1. fcc Rh, dilute Y impurity: ML-r²SCAN enthalpy of dissolution of the solute from its elemental form -1.12 eV
2. In4Ag4As7PS20 (Cmc21), Ag on As's site, in the growth that favours it most: ML-r2SCAN with HSE06 band edges (remark: further charges may be stable) midgap formation energy 0.75 eV
3. amorphous zirconium hafnium lanthanum oxide (Hf/(Zr+Hf+La) = 0.34, La/(Zr+Hf+La) = 0.04): ML-r2SCAN+rVV10 (remark: a learned potential made the glass) mass density (ρ) 6.89 g/cm^3
4. In0.25Al0.25Ga0.5As/GaP1−xSbx (x = 0.25) heterojunction, pseudomorphic on InP(001): ML-HSE06+SOC (remark: this method failed a lab check) valence band offset (In0.25Al0.25Ga0.5As relative to GaP0.75Sb0.25) -0.29 eV
5. In0.125Ga0.875N/Al0.8125Ga0.1875N on GaN(0001): ML-HSE06+SOC (remark: this method failed a lab check) valence band offset (In0.125Ga0.875N relative to Al0.8125Ga0.1875N) 0.62 eV
6. Ba3Ra2Zr5O15 (Pm-3m), O migration by the vacancy mechanism, charge: -2, path: the easiest: ML-r2SCAN on a learned potential's paths migration barrier Em 0.80 eV
7. amorphous Zn54Ba32Ta14 oxide: ML-r²SCAN (remark: a learned potential made the glass) εs 14.7
8. amorphous As22Ge23Ga12S43: an ML model of a learned potential mass density (ρ) 3.72 g/cm^3